Estimates for ideal, clean interfaces

| Crystal | Theory | Remark | Work of separation [J/m²] |
|---|---|---|---|
| palladium silicide (0001) covered by Zr₂Se(010) | surrogate r²SCAN+rVV10 | - | 3.1 |
| calcium pyrotantalate (100) covered by Pd₇Se₄(100) | surrogate r²SCAN+rVV10 | this method failed a lab check: work of separation | 0.8 |
| niobium arsenide (001) covered by Mo₃Ga(100) | surrogate r²SCAN+rVV10 | - | 5.3 |
| titanium aluminide (101) covered by gold(111) | surrogate r²SCAN+rVV10 | - | 3.4 |
| iron platinum (100) covered by erbium(0001) | surrogate r²SCAN+rVV10 | - | 4.3 |
| R-3c Zr3O(10-11) on P6/mmm NbAu2(11-20) | surrogate r²SCAN+rVV10 | - | 3.6 |
| Fm-3m Cu(100) on Fm-3m RbF(100) | surrogate r²SCAN+rVV10 | this method failed a lab check: work of separation | 0.4 |
| dimolybdenum boride (101) covered by yttrium dodecaboride (110) | surrogate r²SCAN+rVV10 | - | 5 |
| nickel monoaluminide (110) on a wurtzite-type aluminum nitride (10−10) substrate | surrogate r²SCAN+rVV10 | this method failed its lab check | 2.3 |
| aluminum tetraoxycarbide (010) covered by silicon diselenide (010) | surrogate r²SCAN+rVV10 | - | 0.3 |
| P42/mnm MoO2(101) on I4/mcm Nb5Ge3(101) | surrogate r²SCAN+rVV10 | - | 3.4 |
| Cu3Au(111) on TiSi2(001) (C54 structure) | surrogate r²SCAN+rVV10 | this method has passed no lab check, and failed one on pairs that react | 3.1 |